Surrogate-model predictions

Within ML-r2SCAN+rVV10, orthorhombic Zr$_{3}$AlN(021) with an orthorhombic niobium monoboride (001) overlayer is found to have an ideal work of separation (W$_{sep}$) of 4.3 J m-2.
Within ML-r2SCAN+rVV10, cubic cesium hydride (100) with a rhombohedral Mo$_{3}$Te$_{4}$(10-11) overlayer (remark: this method failed a lab check: work of separation) is found to have an ideal work of separation (W$_{sep}$) of 0.5 J m-2.
Within ML-r2SCAN+rVV10, Pbcn W2C(010) on Fm-3m NbC(100) is found to have an ideal work of separation (W$_{sep}$) of 3.4 J m-2.
Within ML-r2SCAN+rVV10, Pm-3m ScF3(110) on Pm-3m SrTiO3(110) is found to have an ideal work of separation (W$_{sep}$) of 2.3 J m-2.
P63/mmc Zr2InN(10-10) on I41/a CaWO4(112) was studied in ML-r2SCAN+rVV10 (remark: this method failed a lab check: work of separation), where its ideal work of separation (W$_{sep}$) equals 1 J m-2.
Within ML-r2SCAN+rVV10, P63/mmc Pt2Si3(0001) on P4/nmm BaHI(001) (remark: this method failed a lab check: work of separation) is found to have an ideal work of separation (W$_{sep}$) of 0.4 J m-2.
trigonal SrZn$_{2}$P$_{2}$(0001) with a cubic radium(100) overlayer was studied in ML-r2SCAN+rVV10 (remark: this method failed a lab check: work of separation), where its ideal work of separation (W$_{sep}$) equals 0.9 J m-2.
P6/mmm LaZn5(10-10) on Pm-3m TbMg(100) was studied in ML-r2SCAN+rVV10, where its ideal work of separation (W$_{sep}$) equals 2.5 J m-2.
Within ML-r2SCAN+rVV10, tetragonal CaZnF$_{4}$(001) with a tetragonal strontium molybdate (001) overlayer is found to have an ideal work of separation (W$_{sep}$) of 1.1 J m-2.
P63/mmc MnBi(10-10) on P63mc MoN(10-10) was studied in ML-r2SCAN+rVV10, where its ideal work of separation (W$_{sep}$) equals 1.5 J m-2.
Within ML-r2SCAN+rVV10, the potassium(110)/Hf-terminated strontium hafnate (101) interface (remark: this method failed a lab check: a work of adhesion's change between two substrates) is found to have a separation work of 0.7 J m-2.
Within ML-r2SCAN+rVV10, tetragonal barium hydride chloride (001) with an orthorhombic V$_{3}$B$_{4}$(001) overlayer (remark: this method failed a lab check: work of separation) is found to have an ideal work of separation (W$_{sep}$) of 0.7 J m-2.
Within ML-r2SCAN+rVV10, F-43m CuI(110) on R-3m CaCN2(01-12) is found to have an ideal work of separation (W$_{sep}$) of 0.3 J m-2.
Within ML-r2SCAN+rVV10, hexagonal tantalum disilicide (10-10) with an orthorhombic AuSn$_{4}$(010) overlayer is found to have an ideal work of separation (W$_{sep}$) of 2.1 J m-2.
rhombohedral barium orthovanadate (0001) with a hexagonal Nb$_{2}$AlC(0001) overlayer was studied in ML-r2SCAN+rVV10 (remark: this method failed a lab check: work of separation), where its ideal work of separation (W$_{sep}$) equals 0.4 J m-2.
Within ML-r2SCAN+rVV10, rhombohedral RbLaO$_{2}$(10-14) with a tetragonal iridium oxide (100) overlayer (remark: this method failed a lab check: work of separation) is found to have an ideal work of separation (W$_{sep}$) of 1.1 J m-2.